Estimates, from a fitted model

Columns: ML-estimated formation enthalpy [eV/atom]; ML-estimated thermal conductivity [W m⁻¹ K⁻¹]; ML-estimated bulk modulus [GPa]; ML-estimated modulus of rigidity [GPa]
Ga0.58Pd1.42 is -0.59 37 168 56
Cs2Cr3S10 is -0.84 1.7 22.2 13.1
GaAg3Se3 is -0.34 0.32 41.8 13.2
Ca2C [#225] is -0.15 6.6 55 30.0
GaO2 is -1.75 14 193 81
Li2SnCl6 is -1.59 1.4 17.2 9.8
Si2Ge3O10 is -2.42 9 48.4 35.9
CoPd2 is -0.04 80 182 64